Compound & Theory & Remark & Work of separation [J/m²] \\
\hline
film of Mg(0001) on Si-terminated La$_{2}$SiO$_{5}$(010) & ML-r²SCAN+rVV10 & this method failed a lab check & 0.72 \\
Pd(001) on Hf-ended SrHfO3(010) (orthorhombic perovskite structure) & ML-r²SCAN+rVV10 & this method failed a lab check & 1.53 \\
film of Pd(111) on W$_{2}$B(101) & ML-r²SCAN+rVV10 & this method failed a lab check & 4.90 \\
film of Na(110) on NbB(010) & ML-r²SCAN+rVV10 & this method failed a lab check & 1.20 \\